Estimates, from a fitted model

ML-estimated forbidden gap [eV]:
cerium zirconium sulfide Ce2ZrS5 (Pnma) is 1.49
CsCd3HSe2O10 is 3.97
Ge0.99Si0.01O2 is 4.81
RbCa2Pr6Nb3O19 is 3.90
holmium iron chromium oxide HoFe0.71Cr0.29O3 (Pnma) is 1.93
Ca3La3B5O14.94S0.06 is 6.44
NaCaCoO3 is 1.42
Ba2InTa0.75Nb0.25O6 is 3.92